# Approximate values from a learned model (not simulated directly)

We ran ML-DFT-HSE06 on GeAsTeSe glass (atomic ratio Ge:As:Te:Se = 19:4:32:45) (remark: a learned potential made the glass) and found that its estimated energy gap excluding band tails is 1.81 eV.